Estimated by a model fitted to DFT

When Be on Hf's site next to interstitial O in monoclinic HfO2 (P21/c) is calculated with ML-estimated DFT-HSE06, the binding energy E_b (Fermi energy at the conduction band edge, > 0 is attractive) is -0.3 eV.
We ran ML-DFT-HSE06 on Cd on Ga's site next to Zn on Ga's site in wurtzite GaN (P63mc) and found that its binding energy E_b (neutral pair from neutral constituents, > 0 is attractive) is 0.36 eV.